Estimated by a model fitted to DFT

With ML-predicted HSE06 hybrid DFT, we obtain for the Se-S pair (Se_Si–S_C) in 4H-SiC a binding energy Eb for S_C•• + Se_Si•• ⇌ (S_C-Se_Si)•••• (positive = bound) of -2.37 eV. Calculations on the vacancy-Fe pair (V_Hf–Fe_Hf) in o-HfO₂ in Pca2₁ with ML-estimated HSE06 hybrid DFT yield a binding energy Eb for Fe_Hf× + V_Hf× ⇌ (Fe_Hf-V_Hf)× (positive = bound) of 0.57 eV. With estimated HSE06 hybrid DFT, we obtain for vanadium at an interstitial site paired with In replacing Zr in monoclinic ZrO₂ (remark: shallow levels aren't counted) an E(+/2+) - E_VBM of 2.54 eV. With surrogate HSE06 hybrid DFT, we obtain for the Mg-Ag pair (Mg_In–Ag_Zn) in InGaZnO₄ in P2/m (an ordered alloy) (remark: shallow levels aren't counted) an E(-/0) - E_VBM of 0.68 eV.